ML-r²SCAN predicts that Al2Sr3P2S2 (P2, No. 3) has a transverse speed of sound of 3.19 km/s.
ML-r²SCAN gives SnNb4N3 (P6/mmm, No. 191) a transverse speed of sound of 3.27 km/s.
ML-r²SCAN gives NbCsS2 (P63/mmc, No. 194) a transverse speed of sound of 2.91 km/s.
ML-r²SCAN predicts that OsWV3 (C2/m, No. 12) has a transverse speed of sound of 3.11 km/s.
ML-r²SCAN predicts that Sn2La4C (I4/mmm, No. 139) has a transverse speed of sound of 2.26 km/s.
ML-r²SCAN gives Zr6W5 (P63/mcm, No. 193) a transverse speed of sound of 2.34 km/s.
ML-r²SCAN predicts that CuMnVSe4 (Cmce) has a transverse speed of sound of 2.14 km/s.
ML-r²SCAN gives Ni2Y2SmC2N3 (I4/mmm, No. 139) a transverse speed of sound of 3.64 km/s.
ML-r²SCAN gives Sn3ZnTh4La2 (P-4m2, No. 115) a transverse speed of sound of 1.85 km/s.
ML-r²SCAN gives Pt2Ga8Sc5La (P4/mmm, No. 123) a transverse speed of sound of 2.60 km/s.
ML-r²SCAN+rVV10 predicts that InLa2Se (Cmcm, No. 63) has a transverse speed of sound of 2.16 km/s.
ML-r²SCAN gives MgCuPO4Cl (P212121, No. 19) a transverse speed of sound of 3.47 km/s.
ML-r²SCAN gives Zr8C2N3 (C2/m, No. 12) a transverse speed of sound of 3.85 km/s.
ML-r²SCAN predicts that AlTiCo2 (P4/mmm, No. 123) has a transverse speed of sound of 4.23 km/s.
ML-r²SCAN predicts that Ga11LaBa2O20 (Cm, No. 8) has a transverse speed of sound of 3.03 km/s.
ML-r²SCAN gives CoFeNa2Ge2 (Ibam, No. 72) a transverse speed of sound of 2.48 km/s.